Estimates for ideal, clean interfaces

Formula & Theory & Remark & Work per unit area to separate the interface into two free surfaces [J m-2] \\
\hline
cubic lanthanum monotelluride (100) deposited on trigonal germanium dioxide (01-11) & ML-predicted r2SCAN+rVV10 & this method failed a lab check: work of separation & 3.19 \\
cubic cobalt disilicide (111) deposited on post-perovskite CaPtO3(010) & ML-predicted r2SCAN+rVV10 & this method failed a lab check: work of separation & 1.88 \\
cubic iron rhodium (110) deposited on cubic BaNbO3(100) & ML-predicted r2SCAN+rVV10 & - & 2.59 \\
WC-type zirconium monotelluride (10-11) deposited on bct indium(001) & ML-predicted r2SCAN+rVV10 & - & 1.86 \\
cubic gallium nitride (111)A deposited on rhombohedral boron subarsenide (0001) & ML-predicted r2SCAN+rVV10 & - & 3.51 \\
P63/mmc PtSn(10-10) on P6/mmm BaAg5(11-21) & ML-predicted r2SCAN+rVV10 & - & 1.56 \\
P4/mmm CuAu(110) on Pm-3m ZrRu(100) & ML-predicted r2SCAN+rVV10 & - & 3.64 \\
face-centered cubic silver(100) deposited on cubic lead titanate (110) & ML-predicted r2SCAN+rVV10 & this method failed a lab check: work of separation & 0.87 \\
Fm-3m ThN(111) on Pm-3m ScPt(111) & ML-predicted r2SCAN+rVV10 & - & 2.93 \\
tetragonal yttrium disilicide (101) deposited on tetragonal ditantalum boride (101) & ML-predicted r2SCAN+rVV10 & - & 4.16 \\
cubic lanthanum(111) deposited on tetragonal Hf3Te2(001) & ML-predicted r2SCAN+rVV10 & - & 1.34 \\
Pm-3m PaIr3(100) on Fm-3m KH(110) & ML-predicted r2SCAN+rVV10 & this method failed a lab check: work of separation & 1.71 \\